Surrogate-model predictions

crystal  symmetry  case  method  remark  result
alpha-aluminium oxide  No. 167  complex of a Si-for-Al substitution and a Fe-for-Al substitution  estimated HSE  shallow levels aren't counted  transition level ε(0/+) measured from the VBM 3.72 eV
monoclinic HfO2  P21/c  As on O's site next to interstitial O  ML-HSE  shallow levels aren't counted  transition level ε(3+/5+) measured from the VBM 1.23 eV